Source of all values: a machine-learned model estimating the named method's output, not calculations or measurements. Some random noise has been added.

Modelling a cobalt–tellurium defect pair (Co(i)–Te(As)) in zinc-blende AlAs (F-43m) with ML-estimated DFT-HSE06, one finds that the Eb (neutral defects, isolated defects minus complex) is 0.3 eV.
Within the ML-estimated DFT-HSE06 approximation, the binding energy (positive if they attract) (between neutral defects) for the Cu<sub>Ge</sub>-Ru<sub>Ge</sub> complex in diamond-cubic germanium (Fd-3m) takes the value about -0.03 eV.
When a pair made of Bi incorporated on the Hf sublattice and a missing Zr atom ($\mathrm{Bi_{Hf}}$–$\mathrm{V_{Zr}}$) in ordered Hf$_{0.5}$Zr$_{0.5}$O$_2$ (Pc, ordered alloy) is treated with ML-estimated DFT-HSE06, the E$_b$ (neutral pair from neutral constituents, isolated defects minus complex) is 3.14 eV.
The entry for the Cd_{B}–Fe_{i} complex in cubic boron arsenide (F-43m) records the ML-estimated DFT-HSE06 binding energy (neutral defects, energy cost of separating the pair) as about 2.0 eV.
Next is Sn(100) in contact with ZrSiO4(101) (zircon structure) across an interface containing zirconium at a coverage of 1.20 ML (remark: this method failed a lab check: a work of adhesion's change between two substrates), where ML-estimated r2SCAN+rVV10 puts the separation energy per unit area (after relaxation, impurity kept on the side that minimizes the energy) at about 1.79 J m-2.
The ML-estimated DFT-r2SCAN functional places the film-substrate work of separation (including relaxation, with the impurity remaining on the surface where it is more stable) for a layer of RuAl(110) on a substrate of VC(001) (rock salt structure) with 6.5 sulfur atoms per square nanometre sandwiched between them (remark: not checked against measurements) at 0.0 J m-2.
Property: work of separation (relaxed separated slabs minus the joined interface, per unit area, with the impurity on its preferred side); system: the interface between Pt(001) and ZnO(10-10) (wurtzite structure) containing an amount of zirconium equivalent to 2/3 ML (remark: this method failed a lab check: a work of adhesion's change between two substrates); ML-estimated r2SCAN+rVV10 value: 2.3 J m-2.
ML-estimated DFT-r2SCAN predicts the relaxed separation energy per unit area for the interface between Cu(111) and MgB2(10-11) (aluminium diboride structure) containing 7.4 atoms/nm² of boron (remark: not checked against measurements) to be about 2.20 J m-2.
For the Cr(110)/VN(110) (rock salt structure) junction incorporating hydrogen at 12.7 atoms per nm² (remark: not checked against measurements), the ML-estimated DFT-r2SCAN relaxed work of separation (impurity left on the energetically preferred surface) is 2.2 J m-2.
For Fe_Si-As_Ge in zinc blende Si0.5Ge0.5 (an ordered alloy), the ML-estimated DFT-HSE06 pairing energy (> 0 is attractive) for neutral pair from neutral constituents is about 1.87 eV.
Going by ML-estimated DFT-r2SCAN, the segregation energy per dopant atom for nitrogen on a host lattice site at the boundary between Si(110) and a film of Cr3Si (A15) (remark: an idealized interface) should be about -2.66 eV.
Turning to chromium at an interstitial site added to a vacancy whose nearest neighbours include four In in diamond-cubic Ge (Fd-3m) (remark: all defects neutral), the ML-estimated DFT-HSE06 incremental interstitial binding energy amounts to 1.6 eV.
In the case of the Sc-H pair (Sc_{Ga}–H_{i}) in cubic gallium arsenide, the binding energy (positive if they attract) (between neutral defects) from ML-estimated DFT-HSE06 is 0.9 eV.
ML-estimated DFT-r2SCAN puts the bulk-to-interface transfer energy (dopant energy at the best interface site minus that in the semiconductor) for the Bi_Ge substitutional defect in the interfacial region of Mo3Ge (A15)/Ge(001) (remark: an idealized interface) at about -1.5 eV.
Our ML-estimated DFT-HSE06 estimate of the binding energy E$_b$ (positive = bound) for neutral pair from neutral constituents for F at an interstitial site paired with Au replacing Si in zinc-blende SiGe (chemically ordered alloy) is 0.67 eV.
For a system consisting of a cobalt interstitial neighboring a vanadium interstitial in tungstenite (tungsten disulphide) (P6_3/mmc), the ML-estimated DFT-HSE06 binding energy (positive if they attract) (between neutral defects) is 0.83 eV.
[ML-estimated DFT-HSE06] The association energy (isolated defects minus complex) for neutral pair from neutral constituents for substitutional Pd on the Si site paired with Nb at an interstitial site (Pd_Si–Nb_i) in zinc-blende Si0.5Ge0.5 (atomically ordered alloy) is 1.55 eV.
